Estimates from a network trained on simulations for real and hypothetical materials (not calculations).

Q: What does ML-r2SCAN+rVV10 with HSE06 band edges give for the rhombohedral BaTiO3(11-20)/Ag5SbS4(110) interface?
A: The valence band step from Ag5SbS4 to BaTiO3 is -1.8 eV.

Q: What does ML-r2SCAN+rVV10 with HSE06 band edges give for the SrO2(001)/Ca3VN3(100) interface?
A: The valence band step from Ca3VN3 to SrO2 is -2.5 eV.

Q: What does ML-r2SCAN+rVV10 with HSE06 band edges give for the SrO(100)/Bi12GeO20(110) interface?
A: The valence band step from Bi12GeO20 to SrO is 0.1 eV.

Task: estimate the ML-r2SCAN+rVV10 with HSE06 band edges result for the K2Se3(110)/cubic CdS(110) interface.
Answer: valence band step from CdS to K2Se3 0.8 eV

Task: estimate the ML-r2SCAN+rVV10 with HSE06 band edges result for the ZnAl2S4(110)/cubic C(100) interface.
Answer: valence band step from C to ZnAl2S4 -0.8 eV

Q: What does ML-r2SCAN+rVV10 with HSE06 band edges give for the Na2PtO2(001)/YNiSb(110) interface?
A: The valence band step from YNiSb to Na2PtO2 is -2.0 eV.

Q: What does ML-r2SCAN+rVV10 with HSE06 band edges give for the PbTe(100)/tetragonal CeO2(001) interface?
A: The valence band step from CeO2 to PbTe is 2.7 eV.

Q: What does ML-r2SCAN+rVV10 with HSE06 band edges give for the BaPbO3(121)/Ho2O3(100) interface (remark: 4f levels left out)?
A: The valence band step from Ho2O3 to BaPbO3 is 0.4 eV.

Task: estimate the ML-r2SCAN+rVV10 with HSE06 band edges result for the KCl(110)/AlN(11-20) interface.
Answer: valence band step from AlN to KCl -1.9 eV

Q: What does ML-r2SCAN+rVV10 with HSE06 band edges give for the PtP2(100)/BiAlO3(11-20) interface?
A: The valence band step from BiAlO3 to PtP2 is 2.2 eV.

Q: What does ML-r2SCAN+rVV10 with HSE06 band edges give for the CeO2(111)/SrO2(001) interface?
A: The valence band step from SrO2 to CeO2 is -0.9 eV.

Q: What does ML-r2SCAN+rVV10 with HSE06 band edges give for the K2MgH4(001)/Zn2SnO4(001) [spinel (100)] interface?
A: The valence band step from Zn2SnO4 to K2MgH4 is 0.2 eV.